{"formula": "monolayer InSe on Pb(111)", "xc": "ML-r2SCAN+rVV10 with HSE06 band edges", "remark": "this method failed a lab check", "electron Schottky barrier [eV]": 0.09}
{"formula": "1T-TaSe2–α-In2Se3 monolayer (tetrahedral In down) interface", "xc": "ML-r2SCAN+rVV10 with HSE06 band edges", "remark": "this method failed a lab check", "electron Schottky barrier [eV]": 0.92}